# Approximate values from a learned model for materials that may not exist (not calculations)

Mg2IrIn [P4/mmm, no. 123] was studied in ML-r²SCAN, where its estimated electronic band gap equals 0.00 eV.
Within ML-r²SCAN, Zr4IrSi4 [C2/m] is found to have an estimated electronic band gap of 0.00 eV.
Within ML-r2SCAN+rVV10, Zn15H11NO3 [P-1] is found to have an estimated electronic band gap of 0.00 eV.
Within ML-r²SCAN, Ti2ClGa [P4/mmm, no. 123] is found to have an estimated electronic band gap of 0.00 eV.
Within ML-r²SCAN, Y3Co4 [Immm] is found to have an estimated electronic band gap of 0.00 eV.
Within ML-r²SCAN, Hf5V3Co19CuPt18 [P4/mmm, no. 123] is found to have an estimated electronic band gap of 0.00 eV.
Ba12Ni6In [P2_1, no. 4] was studied in ML-r²SCAN, where its estimated electronic band gap equals 0.00 eV.
Hg3PdBi [P-1, no. 2] was studied in ML-r2SCAN+rVV10, where its estimated electronic band gap equals 0.00 eV.
Within ML-r2SCAN+rVV10, Hf3Ti2W5O25 [Cc] is found to have an estimated electronic band gap of 3.17 eV.
Ba2Pd6BAs [R-3m, no. 166] was studied in ML-r²SCAN, where its estimated electronic band gap equals 0.00 eV.
Within ML-r²SCAN, Ba2Nb6Ag2NO6 [P-3m1] is found to have an estimated electronic band gap of 0.00 eV.
Rb3As9P2 [Pbcn, no. 60] was studied in ML-r2SCAN+rVV10, where its estimated electronic band gap equals 1.71 eV.